According to an ML model of a learned potential, amorphous Si21As13Se66 has a density of 3.42 g/cm³.